Estimates for ideal, clean interfaces

Formula, Theory, W_sep [J m-2]
R-3 CaMgC2O6(10-11) grown on R-3m NaScO2(0001), ML-predicted r2SCAN+rVV10, 1.1